fcc Co, isolated Sn solute atom | ML-r2SCAN | heat of solution ΔH_sol from the pure element 0.7 eV
ThMoSi2(011) in Pnma | ML-r2SCAN+rVV10 | work function Φ 3.2 eV
RbZnBi in P4/nmm, (001) surface | ML-r2SCAN+rVV10 | work function Φ 1.6 eV
GeBTe3 in C2/m | ML-r2SCAN+rVV10 | E_f 0.1 eV atom⁻¹
amorphous Zr24Sb55S21 | ML-r2SCAN+rVV10 (remark: a learned potential made the glass) | E_form -0.5 eV atom⁻¹
Pd(001) on MgCO3(10−14) (calcite structure) | ML-r2SCAN+rVV10 with HSE06 band edges | electron injection barrier 3.1 eV
Na3N(110) in Pm-3n | ML-r2SCAN | ionization potential 2.2 eV
Rh(001) on N-ended Ta2N(−12−11) (ε-Fe2N structure) | ML-r2SCAN+rVV10 (remark: this method failed a lab check) | work of separation 4.7 J m-2
Nd4MnAl3O12 in P-1, neutral Va_O, O-rich conditions | ML-r2SCAN | defect formation enthalpy ΔHf 4.7 eV
amorphous Ge11Te89 | ML-r2SCAN+D3 (remark: a learned potential made the glass) | E_form 0.1 eV atom⁻¹
Ti2Re3Al(10-12) in P6_3/mmc | ML-RPBE | ΔE_H (RPBE) -0.8 eV
Ti3MgN(130) in Cmcm | ML-r2SCAN+rVV10 | work function Φ 3.9 eV
GeNb2O6 in Cc | ML-r2SCAN+rVV10 | hole eff. mass 2.8 m₀
Nb2LaZn3 in P4/mmm | ML-r2SCAN | K0 99 GPa
In0.5Ga0.5P0.4375Sb0.5625–InAs1−xPx (x = 0.75) heterointerface (substrate: AlAs0.25Sb0.75(001)) | ML-HSE06 with spin–orbit coupling (remark: this method failed a lab check) | conduction band lineup (InAs0.25P0.75 measured from In0.5Ga0.5P0.4375Sb0.5625) -0.3 eV
monolayer SnSe on a Ca2N electrode | ML-r2SCAN+rVV10 | unrelaxed work of separation W_sep 2.3 J m-2
CuRhF5 in C2/c | ML-HSE06 | electronic dielectric constant 2.8
SrCu9Ga4(001) in I4/mcm | ML-RPBE | energy of adsorption of CO (GGA-RPBE) -0.8 eV
Lu2ZnO4 in Fddd, neutral Va_Lu, Lu-rich conditions | ML-r2SCAN+U | defect formation enthalpy ΔHf 13.6 eV
BaSiP2 in I4/mcm, Ge_P | ML-HSE06 (remark: further charges may be stable) | acceptor ionization energy (0/−) 0.7 eV
Tl2XeF6 in Cmce | ML-HSE06 | predicted band gap Eg 3.0 eV
cubic C(110)/rhombohedral Sb(0001) stack | ML-r2SCAN+rVV10 (remark: this method failed a lab check) | work of separation 1.6 J m-2
amorphous N64Ge20B16 | ML-r2SCAN (remark: a learned potential made the glass; the modulus is about 15% above a fully relaxed glass's) | Young's modulus (Y) 108 GPa
Pb3O4 in P42/mbc, interstitial Ag | an ML model of the study of a defect (r2SCAN, against HSE06's band edges) (remark: further charges may be stable) | defect formation energy E_f (EF at midgap, most favorable chemical potentials) 1.0 eV